Rough figures, taken from calculations and perturbed at random.

Q: What is the approximate HSE06 E_bind (positive if bound) for neutral pair from neutral constituents for an O–S defect pair (Oᵢ–S_{C}) in 4H-SiC? A: about 2.55 eV.
The approximate r²SCAN result for the three-dimensional migration energy of diffusion of interstitial C in Cu₂O (Pn3̄m, cuprite, q=0) (remark: In r2SCAN the search met a form with two or more host atoms on other elements' sites, 1.3 eV under the path's top) is about 1.34 eV.
As for WSTe/SnSe₂ bilayer (remark: unreliable, as it has next to no gap), the conduction band offset ΔEc (positive if lower in SnSe₂) with approximate r²SCAN+rVV10 with HSE06 band edges comes out at 0.78 eV.
Approximate HSE06 | a vacancy–Al defect pair (VZn–AlZn) in zincblende ZnSe (F4̄3m) | transition level ε(1-/0) measured down from the CBM | about 2.00 eV
Approximate HSE06 predicts the E(solute at interface) − E(solute in bulk In₀.₅Al₀.₅P) for an interfacial Fe impurity occupying the Al, Ga or In site in the In₀.₅Al₀.₅P-on-In₀.₅Ga₀.₅P(001) heterostructure (1.55×10¹⁴ atoms/cm²) to be -0.06 eV.
Approximate r²SCAN+rVV10 with HSE06 band edges predicts the valence band offset ΔEv (positive if lower in PtTeS) for PtTeS/MoSeS bilayer (remark: this method failed a lab check: barrier for holes) to be 0.2 eV.
Note that the approximate r²SCAN migration energy barrier along the [1 0 0] direction for diffusion of interstitial Sb in InGaAs₂ (P4̄m2, ordered zinc-blende, q=+1) (remark: The search reached its limit of time before it had tried every likely hop, so a lower path is likelier than usual) is about 1.16 eV.
